# Learned estimates of DFT results (not simulated directly)

NaCaAsS4 (space group Ama2) | ML-PBEsol+U (remark: without LO-TO splitting) | highest Γ-point phonon frequency 428 cm⁻¹
Co₂Nb₂HfO₉ (space group #166) | ML-r2SCAN+U (remark: without LO-TO splitting) | highest Γ-point phonon frequency 878 cm⁻¹
Nb₂Mg₂O₇ (space group #12) | ML-r²SCAN (remark: without LO-TO splitting) | highest Γ-point phonon frequency 936 cm⁻¹
PdH₄ (space group #14) | ML-r2SCAN+rVV10 (remark: without LO-TO splitting) | highest Γ-point phonon frequency 2888 cm⁻¹
rubidium dihydrogen phosphate (space group #122) | ML-r²SCAN (remark: without LO-TO splitting) | highest Γ-point phonon frequency 2799 cm⁻¹
lithium aluminum molybdate (space group #2) | ML-HSE (remark: without LO-TO splitting) | highest Γ-point phonon frequency 1023 cm⁻¹
In₂Sc₂Ca₃Sr₃O₁₂ (space group #139) | ML-HSE (remark: without LO-TO splitting) | highest Γ-point phonon frequency 747 cm⁻¹
Ga₂Ra₃Si₄O₁₄ (space group #15) | ML-r²SCAN (remark: without LO-TO splitting) | highest Γ-point phonon frequency 1075 cm⁻¹
ZrAg₆F₁₂ (space group #148) | ML-r²SCAN (remark: without LO-TO splitting) | highest Γ-point phonon frequency 556 cm⁻¹
GaY₂AsO₇ (space group #74) | ML-r²SCAN (remark: without LO-TO splitting) | highest Γ-point phonon frequency 777 cm⁻¹
BaCO3 (space group C2/m) | ML-r²SCAN (remark: without LO-TO splitting) | highest Γ-point phonon frequency 1509 cm⁻¹
CaAl2S4 (space group Fddd) | ML-r2SCANh (remark: without LO-TO splitting) | highest Γ-point phonon frequency 529 cm⁻¹